1. RhAs/InAlAs$_{2}$(001): ML-r2SCAN with HSE06 band edges (remark: this method failed a lab check) electron Schottky barrier 0.7 eV
2. Zr$_{2}$Si/O-terminated diamond(111): ML-r2SCAN with HSE06 band edges (remark: this method failed a lab check) electron Schottky barrier 3.5 eV
3. IrSn$_{2}$/GaN(10$\bar{1}$0): ML-r2SCAN with HSE06 band edges (remark: this method failed a lab check) electron Schottky barrier 1.3 eV
4. TiSi$_{2}$/GaN(10$\bar{1}$0): ML-r2SCAN with HSE06 band edges (remark: this method failed a lab check) electron Schottky barrier 0.6 eV
5. Mo$_{2}$C/GaN(000$\bar{1}$): ML-r2SCAN with HSE06 band edges (remark: this method failed a lab check) electron Schottky barrier 1.2 eV
6. TaIr on SiGe(001): ML-r2SCAN with HSE06 band edges (remark: this method failed a lab check) electron Schottky barrier 0.7 eV
7. VPd2 on BeTe(001): ML-r2SCAN with HSE06 band edges (remark: this method failed a lab check) electron Schottky barrier 2.0 eV
8. NbO on N-terminated diamond(001): ML-r2SCAN with HSE06 band edges (remark: this method failed a lab check) electron Schottky barrier 3.6 eV